Q: What does ML-r²SCAN give for YSc4Rh5 (P4/mmm)?
A: The estimated band gap is 0.00 eV.